Approximate values from a learned model for possibly hypothetical materials

Calculations on CaAlSiH (space group P3m1, no. 156) with ML-HSE06 hybrid DFT yield a high-frequency relative permittivity of 11.4.

With ML-r2SCAN meta-GGA, we obtain for SrSi(AsO4)2 (space group C2/m) a high-frequency relative permittivity of 3.01.

Calculations on NiC5H3O4N2·H2O (space group P1, no. 1) with ML-r2SCAN and r2SCAN+rVV10 yield a high-frequency relative permittivity of 3.04.

With ML-r2SCAN+U and HSE06, we obtain for Ni2Os3O8 (space group P6_3mc, no. 186) a high-frequency relative permittivity of 7.02.

Calculations on Sc9In3Rh4O24 (space group P4/mnc, no. 128) with ML-HSE06 hybrid DFT yield a high-frequency relative permittivity of 4.77.

With ML-PBEsol+U, we obtain for Sr4Fe3NiO8 (space group Cmcm, no. 63) a high-frequency relative permittivity of 5.64.

Calculations on Mg6Si3Sb2P12Pb (space group C2/m) with ML-r2SCAN meta-GGA yield a high-frequency relative permittivity of 9.7.

Calculations on Tb2O2S (space group Pnma) with ML-HSE06 hybrid DFT yield a high-frequency relative permittivity of 4.74.